Formula & Space group & Case & Theory & Remark & Result \\
\hline
amorphous tin-germanium-selenium (13 at.% Sn, 23 at.% Ge and 64 at.% Se) & - & - & ML-r2SCAN+rVV10 & a learned potential made the glass & density (d) 4.56 g/cm³ \\
amorphous Zr59Fe41 oxide & - & - & ML-r2SCAN+rVV10 & a learned potential made the glass & density (d) 5.40 g/cm³ \\
CaZnO2 & R-3m & - & ML-HSE06 hybrid DFT & - & electronic part of the relative permittivity (εel) 3.73 \\
BaTa₃AlSb₃F₃₅ & P3̄m1 & - & ML-r2SCAN meta-GGA & - & electronic part of the relative permittivity (εel) 2.08 \\
V₄SnC₂Se & I4̄m2 & - & ML-r2SCAN meta-GGA & - & plasma energy 3.25 eV \\
amorphous germanium-tellurium-sulfur (10 at.% Ge, 78 at.% Te and 12 at.% S) & - & - & ML-r2SCAN+rVV10 & a learned potential made the glass & formation energy per atom 0.08 eV atom⁻¹ \\
monolayer α-In2Se3 (tetrahedral In down) on Os(10-10) & - & - & ML-r2SCAN+rVV10 & - & unrelaxed separation energy per unit area 4.05 J/m^2 \\
1L GaSe contacted by TiSe₂ & - & - & ML-r2SCAN+rVV10 with HSE06 band edges & this method failed a lab check & electron injection barrier 2.05 eV \\
Ca₃La₃Al₂Te₃N₅ & P4/mmm & evaluated at temperature T = 300 K & ML-r2SCAN meta-GGA & - & isotopically pure lattice thermal conductivity 3.4 W m-1 K-1 \\
Cs₃Tl₂PaCl₉ & P3̄m1 & - & ML-r2SCAN+U & - & effective mass of electrons 7.0 m0 \\
amorphous Si73Te22B5 oxide & - & - & ML-r2SCAN+rVV10 & a learned potential made the glass & Young's modulus E 55 GPa \\
Nb₂Fe₃CuGe₂O₁₄(120) & Pmn2₁ & - & ML-r2SCAN meta-GGA & - & ionisation energy 5.71 eV \\